Pd dissolved in Rh at 800 K was studied in ML-DFT (r2SCAN), where its grain-boundary segregation free energy ΔG_seg equals -0.2 eV.
The (100) surface of CsInAs4 (space group C2) was studied in an ML model of the study of adsorption in HSE06+D4 (starting from r2SCAN's structures), where its adsorption energy ΔE_S calculated with HSE06+D4 equals -0.3 eV.